- As₂₅Ge₆Sb₃Te₆₆ glass: ML-r²SCAN+rVV10 (remark: a learned potential made the glass) energy of formation 0.10 eV/atom
- amorphous La45Al38Ti17 oxide: ML-r²SCAN+rVV10 (remark: a learned potential made the glass) energy of formation -3.51 eV/atom
- Al₀.₉₅Si₀.₀₅O₁.₅₂₅ glass: ML-r²SCAN+rVV10 (remark: a learned potential made the glass) energy of formation -3.21 eV/atom
- Si₀.₇₈Mg₀.₁₇Al₀.₀₅O₁.₈₀₅ glass: ML-r²SCAN+rVV10 (remark: a learned potential made the glass) energy of formation -2.97 eV/atom
- amorphous Co54Ga46 oxide: ML-r²SCAN+rVV10 (remark: a learned potential made the glass) energy of formation -1.87 eV/atom
- glassy Co₈₃Ni₉Zr₈: ML-r2SCAN (remark: a learned potential made the glass) energy of formation 0.03 eV/atom
- S₆₉Se₁₅Si₁₆ glass: ML-r²SCAN+rVV10 (remark: a learned potential made the glass) energy of formation -0.22 eV/atom
- SiYCaOxNy glass (Si:Y:Ca = 65:18:17, O:N = 70:30): ML-r²SCAN+rVV10 (remark: a learned potential made the glass) energy of formation -2.62 eV/atom
- amorphous Al83H17 at 2.226 g/cm³: ML-r²SCAN+rVV10 (remark: a learned potential made the glass) energy of formation 0.09 eV/atom
- a-Al25.1La10.2Zr3.9O60.8: ML-r²SCAN+rVV10 (remark: a learned potential made the glass) energy of formation -3.44 eV/atom
- amorphous Fe28Hf41B31: ML-r2SCAN (remark: a learned potential made the glass) energy of formation -0.20 eV/atom
- Y₀.₅₈Ti₀.₂₂Ta₀.₂O₁.₈₁ glass: ML-r²SCAN+rVV10 (remark: a learned potential made the glass) energy of formation -3.62 eV/atom
- Bi₀.₈₈Si₀.₁₂O₁.₅₆ glass: ML-r²SCAN+rVV10 (remark: a learned potential made the glass) energy of formation -1.54 eV/atom
- In₀.₃₇Sn₀.₃Al₀.₁₇Ga₀.₁₆O₁.₆₅ glass: ML-r²SCAN+rVV10 (remark: a learned potential made the glass) energy of formation -2.03 eV/atom
- Ge₀.₆₆Si₀.₂₁Ga₀.₁₃O₁.₉₃₅ glass: ML-r²SCAN+rVV10 (remark: a learned potential made the glass) energy of formation -1.99 eV/atom
- Al₀.₇₅Si₀.₁₆Hf₀.₀₉O₁.₆₂₅ glass: ML-r²SCAN+rVV10 (remark: a learned potential made the glass) energy of formation -3.22 eV/atom
- Zr₀.₃₆Ti₀.₃₅La₀.₂₉O₁.₈₅₅ glass: ML-r²SCAN+rVV10 (remark: a learned potential made the glass) energy of formation -3.61 eV/atom
- As₅Se₄₂Te₅₃ glass: ML-r²SCAN+rVV10 (remark: a learned potential made the glass) energy of formation 0.10 eV/atom
- glassy Si₂₈W₇₂: ML-r2SCAN (remark: a learned potential made the glass) energy of formation 0.18 eV/atom
- Zr₀.₄₄La₀.₃₄Bi₀.₂₂O₁.₇₂ glass: ML-r²SCAN+rVV10 (remark: a learned potential made the glass) energy of formation -3.21 eV/atom
- Sn₀.₈₆Sr₀.₀₉Al₀.₀₅O₁.₈₈₅ glass: ML-r²SCAN+rVV10 (remark: a learned potential made the glass) energy of formation -1.90 eV/atom
- N₅Sn₉₅ glass (density 2.479 g/cm³): ML-r²SCAN+rVV10 (remark: a learned potential made the glass) energy of formation 0.24 eV/atom
- amorphous Ge20Te56As24: ML-r²SCAN+rVV10 (remark: a learned potential made the glass) energy of formation 0.08 eV/atom
- amorphous Hf63P20Co13Ge4 oxide: ML-r²SCAN+rVV10 (remark: a learned potential made the glass) energy of formation -3.22 eV/atom
- glassy B₁₇La₂₉Mo₄₆W₈: ML-r2SCAN (remark: a learned potential made the glass) energy of formation 0.17 eV/atom
- amorphous Hf47Zr36Ba17 oxide: ML-r²SCAN+rVV10 (remark: a learned potential made the glass) energy of formation -3.66 eV/atom
- amorphous Ge77Pb23 oxide: ML-r²SCAN+rVV10 (remark: a learned potential made the glass) energy of formation -1.67 eV/atom
- glassy Co₇₆Zr₂₄: ML-r2SCAN (remark: a learned potential made the glass) energy of formation -0.05 eV/atom
- Sn₀.₆₂Ta₀.₂₆Ge₀.₁₂O₂.₁₃ glass: ML-r²SCAN+rVV10 (remark: a learned potential made the glass) energy of formation -2.08 eV/atom
- amorphous Si78Mg22 oxynitride with 40% N: ML-r²SCAN+rVV10 (remark: a learned potential made the glass) energy of formation -2.15 eV/atom
- Si₀.₄₉Al₀.₃₆Ca₀.₁₅O₁.₆₇ glass: ML-r²SCAN+rVV10 (remark: a learned potential made the glass) energy of formation -3.13 eV/atom
- Te₀.₈₉Ge₀.₁₁O₂ glass: ML-r²SCAN+rVV10 (remark: a learned potential made the glass) energy of formation -1.16 eV/atom